Learned estimates of DFT results for possibly hypothetical materials (not first-principles results).

an ML model of a dielectric-dependent hybrid with spin–orbit coupling run on β-(AlₓGa₁₋ₓ)₂O₃ (x = 0.125)/β-Al₁.₂₅In₀.₂₅Ga₀.₅O₃ heterojunction grown on β-AlGaO₃(010) (remark: this method failed a lab check) finished: electron barrier from β-Al₀.₂₅Ga₁.₇₅O₃ into β-Al₁.₂₅In₀.₂₅Ga₀.₅O₃ = 0.48 eV
ML-r²SCAN+rVV10 with HSE06 band edges run on VTe₂/single-layer WSSe (S side down) junction (remark: this method failed a lab check) finished: n-type barrier height = 0.84 eV
ML-r²SCAN+rVV10 with HSE06 band edges run on rhombohedral RbDyO₂(0001)/orthorhombic perovskite NaMgF₃(001) (remark: 4f levels left out) finished: hole barrier from RbDyO₂ into NaMgF₃ = 6.97 eV
ML-DFT-r2SCAN run on Ho₂SiO₅ (#15), neutral O monovacancy (V_{O}), O-rich finished: formation enthalpy = 6.11 eV
ML-DFT-r2SCAN run on Ti2Nb3Si4 (P21/c) finished: average linear thermal expansivity at T = 300 K = 6.9 ppm/°C
ML-RPBE run on AlNi (#129), (201) face finished: RPBE ΔE_ads(*H) = -0.33 eV
ML-DFT-r2SCAN run on amorphous Nb₂₃W₂₀B₅₇ (remark: a learned potential made the glass) finished: mass density ρm = 9.78 g cm⁻³
ML-DFT-r2SCAN run on Rh2O3(II)-type Cr₂O₃ finished: ε_elec from r2SCAN = 6.22
ML-DFT-r2SCAN run on K₆Na₃AlSb₄ (#194) finished: bulk modulus = 17.9 GPa
ML-DFT-r2SCAN run on CuZrTeO6 (P312), neutral O vacancy, O-rich finished: formation enthalpy = 2.24 eV
ML-DFT-r2SCAN run on Cu₂Ca₃Au₄ (#14) finished: enthalpy of formation = -0.59 eV atom⁻¹
ML-DFT-HSE06 run on RaCa₂In₆O₁₂ (#174) finished: enthalpy of formation = -2.01 eV atom⁻¹
ML-HSE06 with spin–orbit coupling run on GaAs₁₋ₓSbₓ (x = 0.5)/In₀.₆₂₅Al₀.₃₇₅P₀.₆₈₇₅Sb₀.₃₁₂₅ heterojunction grown on InP(001) (remark: this method failed a lab check) finished: electron barrier from GaAs₀.₅Sb₀.₅ into In₀.₆₂₅Al₀.₃₇₅P₀.₆₈₇₅Sb₀.₃₁₂₅ = 0.27 eV
an ML model of a dielectric-dependent hybrid with spin–orbit coupling run on β-Al₀.₂₅In₀.₂₅Ga₁.₅O₃/β-(InₓGa₁₋ₓ)₂O₃ (x = 0.125) heterojunction grown on β-Al₁.₅Ga₀.₅O₃(001) (remark: this method failed a lab check) finished: hole barrier from β-Al₀.₂₅In₀.₂₅Ga₁.₅O₃ into β-In₀.₂₅Ga₁.₇₅O₃ = 0.00 eV
ML-DFT-r2SCAN run on Y₂(GeN₂)₃ (#12), (101) face finished: VBM depth below vacuum = 4.81 eV
ML-r²SCAN+rVV10 run on 2L-SbBr₂ (remark: this method failed a lab check) finished: separation energy per unit area = 0.198 J/m2
ML-r²SCAN+rVV10 run on bilayer ZrTe (remark: this method failed a lab check) finished: separation energy per unit area = 0.493 J/m2
ML-DFT-HSE06 run on SiSeCl₃F₃ (#12) finished: predicted band-gap energy = 3.35 eV
ML-DFT-r2SCAN run on MgB4 (Pnma) finished: predicted band-gap energy = 0.37 eV
ML-r²SCAN+rVV10 with HSE06 band edges run on PtTe/single-layer MoSi₂N₄ junction (remark: this method failed a lab check) finished: n-type barrier height = 1.08 eV
ML-r²SCAN+rVV10 run on AlB2-type YSi₂(10-11) grown on spinel Ag₂MoO₄(110) (remark: this method failed a lab check) finished: work of separation per unit area = 1.72 J/m2
ML-r²SCAN+U run on Ir₃GeTa₂CrO₁₁ (#15) finished: shear modulus G = 89 GPa
ML-r²SCAN on a learned potential's paths run on Fe₅Ni (#65), Fe interstitial migration, path: the easiest finished: E_mig = 0.17 eV
ML-r²SCAN+rVV10 run on 2L-TiTaS₄ (remark: this method failed a lab check) finished: separation energy per unit area = 0.339 J/m2